{"compound": "SrPdGa₂In₄", "space_group": "R3̄m, #166", "method": "ML-r2SCAN meta-GGA", "universal elastic anisotropy (A_U)": 1.37}
{"compound": "MgZr₂N", "space_group": "R3̄m, #166", "method": "ML-r2SCAN meta-GGA", "universal elastic anisotropy (A_U)": 2.04}
{"compound": "CoAuSb", "space_group": "F4̄3m, #216", "method": "ML-r2SCAN meta-GGA", "universal elastic anisotropy (A_U)": 0.54}
{"compound": "Cd₃ZnSb₂O₉", "space_group": "P1̄, #2", "method": "ML-r2SCAN meta-GGA", "universal elastic anisotropy (A_U)": 0.35}
{"compound": "Mg₂Ta₉O₁₃", "space_group": "Pmm2, #25", "method": "ML-r2SCAN meta-GGA", "universal elastic anisotropy (A_U)": 0.41}
{"compound": "Ti₄Sb₂AsP", "space_group": "P3̄m1, #164", "method": "ML-r2SCAN meta-GGA", "universal elastic anisotropy (A_U)": 0.90}
{"compound": "Eu2ZnSi3", "space_group": "Fddd", "method": "ML-r2SCAN meta-GGA", "universal elastic anisotropy (A_U)": 0.209}
{"compound": "ScPtAu", "space_group": "Imma, #74", "method": "ML-r2SCAN meta-GGA", "universal elastic anisotropy (A_U)": 0.67}